Calculated results with some random noise added

## zinc-blende GaP (space group F-43m), Mg on Ga's site next to O on P's site
approximate HSE06 results
0/-1 level relative to the VBM: 1.95 eV

## Al2O3 (space group R-3c), vacancy-mediated Fe diffusion, corundum, on Al's site, paired with a vacancy of Al, charge -3, unpaired electrons: 5
approximate r2SCAN results
remark: 1 of the search's elastic bands or relaxations gave no result, which could hide a lower path
kinetic barrier to long-range diffusion (in all three dimensions): 2.17 eV

## β-Si3N4, C substituting for N with O occupying one N site as its nearest neighbour
approximate HSE06 results
charge-conserving binding energy for C_N(0) + O_N(+1) → C_N–O_N(+1): -0.31 eV

## alpha-quartz SiO2 (space group P3221), B on Si's site next to Ga on Si's site
approximate HSE06 results
binding energy (positive if they attract) (B_Si(0) + Ga_Si(-1) → B_Si–Ga_Si(-1)): 0.7 eV

## monoclinic HfO2 (space group P21/c), tungsten replacing a hafnium atom beside scandium at a hafnium site
approximate HSE06 results
complex binding energy for total charge -2: -0.05 eV

## zinc-blende GaAs, Sn on the Ga sublattice as a nearest neighbour of a single Cu atom replacing Ga
approximate HSE06 results
charge-neutral pair binding energy: 1.45 eV

## germanium, P at a site normally held by Ge directly beside Sb on the Ge sublattice
approximate HSE06 results
E(+2/0) − E_VBM: 0.39 eV

## crystalline InGaZnO4, with Ga and Zn ordered in rows, Mg on Zn's site next to a vacancy of In
approximate HSE06 results
remark: Mg_Zn–v_In(-2) can rearrange into a lower defect; Mg_Zn–v_In can rearrange into a lower defect
complex binding energy, Mg_Zn(0) + v_In(-2) → Mg_Zn–v_In(-2): 0.02 eV

## Si (space group Fd-3m), N_Si + V_Si complex with charge -1, diamond-cubic, unpaired electrons: 2
approximate r2SCAN results
rate-limiting migration barrier (in all three dimensions): 3.11 eV

## 2H-WS2 (space group P63/mmc), Ta occupying one W site paired with an empty S lattice site at nearest-neighbour distance
approximate HSE06 results
binding energy, neutral complex from neutral partners: -0.28 eV

## CdTe (space group F-43m), mobile interstitial N, q = +1, zinc-blende, unpaired electrons: 2
approximate r2SCAN results
activation energy for migration (in all three dimensions): 0.6 eV

## 4H-SiC, pair made of a vanadium-for-Si substitution and H at an interstitial site
approximate HSE results
association energy for (vanadium_Si-Hᵢ)⁰ from vanadium_Si⁻ + Hᵢ⁺ (positive if bound): 1.73 eV

## quartz-type GeO2, vacancy of Ge next to interstitial H
approximate HSE06 results
remark: v_Ge–H_i can rearrange into a lower defect; v_Ge can rearrange into a lower defect
binding energy associated with v_Ge(-1) + H_i(+1) → v_Ge–H_i(0): 3.23 eV

## monoclinic ZrO2, Ta substituting for Zr adjacent to a single Sc atom replacing Zr
approximate HSE06 results
neutral complex dissociation energy: 4.55 eV

## wurtzite AlN, Ca on Al's site next to Zn on Al's site
approximate HSE06 results
energy gain upon Ca_Al(0) + Zn_Al(-1) → Ca_Al–Zn_Al(-1): 0.42 eV

## β-Ga2O3, S_O-V_O complex
approximate HSE06 results
transition level above valence band (+4/+2): 1.13 eV